Throughout this document, values are a machine-learned model's estimates of what the named functional would produce, not calculations or measurements. Some random noise has been added.

The value we adopt for the surrogate DFT-r2SCAN segregation energy (best interface site versus semiconductor bulk, negative values favour pile-up) of the Mn_i defect at the plane of contact between Al0.6Ti0.4O1.7 and Si(001) (remark: an idealized interface; a learned potential made the glass) is about 0.07 eV.
The surrogate r2SCAN+rVV10 result for the relaxed separation work of an overlayer of Sr(111) on N-terminated Ta2N(-12-11) with 0.86 ML of B at the buried interface (remark: this method has passed no lab check, and failed one on pairs that react) is 2.2 J/m^2.
Density functional theory with surrogate DFT-r2SCAN puts the film-substrate work of separation (including relaxation, with the impurity remaining on the surface where it is more stable) for TiSi-terminated Ti5Si3(0001) coated with Al(111), with 4.2e14 N atoms per square centimetre at the boundary (remark: not checked against measurements) at 2.1 J/m^2.
[surrogate DFT-r2SCAN] The impurity-modified work of separation for the Cu(111)/LiF(110) interface after the addition of S at a coverage of 0.45 ML (remark: not checked against measurements) is 0.27 J/m^2.
Turning to the CuZn(110)/rock salt-type TaN(001) interface with 5.2 atoms/nm² of H (remark: not checked against measurements), the surrogate DFT-r2SCAN relaxed work of adhesion amounts to 1.3 J/m^2.
Q: What is the surrogate r2SCAN+rVV10 work of separation after relaxation for the Pt(001)/IrO2(100) junction incorporating S at a coverage of 2/3 ML (remark: this method has passed no lab check, and failed one on pairs that react)? A: 1.2 J/m^2.
In this work, the incremental binding energy (separate cluster and interstitial minus the combined complex, all neutral) for the defect in diamond-cubic Ge (Fd-3m) made by adding an extra Co atom between lattice sites to a complex of one vacancy and three N on adjoining lattice sites at the surrogate DFT-HSE06 level is 1.5 eV.
Using surrogate DFT-r2SCAN, we find that the interfacial work of separation for Li2SiO3(100) covered first with an amount of F equivalent to 1.17 ML and then with Au(001) (remark: not checked against measurements) is 0.16 J/m^2.
For beryllium replacing silicon next to phosphorus replacing oxygen in alpha-quartz SiO2, the pair binding energy (isolated defects minus complex) for neutral defects expected from surrogate DFT-HSE06 is 5.0 eV.
The value we adopt for the surrogate DFT-HSE06 Eb (positive = bound) for neutral defects of an interstitial vanadium atom adjacent to Zr incorporated on the Ga sublattice in beta-gallium oxide (#12) is about -0.2 eV.
Our surrogate DFT-r2SCAN estimate of the relaxed work of separation for Ag(111) in contact with CoSi2(111) across an interface containing 0.42 ML of Si (remark: not checked against measurements) is 1.8 J/m^2.
In the case of K(110) in contact with TiAl-terminated Ti3AlC(001) across an interface containing 8.7e14 C atoms per square centimetre (remark: not checked against measurements), the relaxed work of adhesion from surrogate DFT-r2SCAN is 0.3 J/m^2.
As for CuAu(101)/Ti-terminated TiB2(0001) with S at 7.4 atoms per nm² between film and substrate (remark: this method has passed no lab check, and failed one on pairs that react), the impurity-modified work of separation with surrogate r2SCAN+rVV10 comes out at 0.7 J/m^2.
The predicted complex binding energy (neutral pair from neutral constituents, energy released on pairing) for a Ni–Pd defect pair (Ni_i–Pd_i) in zinc blende Si0.5Ge0.5 (alloy in an ordered configuration), using surrogate DFT-HSE06, is 0.9 eV.
The value we adopt for the surrogate DFT-HSE06 binding energy (positive if they attract) (between neutral defects) of the ($\mathrm{F_{Si}}$–$\mathrm{Ta_{Si}}$) defect complex in zinc-blende Si$_{0.5}$Ge$_{0.5}$ (#216, alloy with ordered site occupancy) is 1.97 eV.
Result for the Rh(111)/β-gallia-type Ga2O3(010) interface after the addition of O at 3/4 monolayer coverage (remark: not checked against measurements), surrogate DFT-r2SCAN level, interfacial work of separation (both surfaces relaxed, impurity retained by the one that binds it more strongly): 0.57 J/m^2.
